Surrogate-model predictions

Within ML-predicted HSE06, a complex of a C_Hf substitution and Ta on the Hf site in polar orthorhombic HfO2 (remark: shallow levels aren't counted) is found to have a +5/+4 thermodynamic level (from VBM) of 0.16 eV.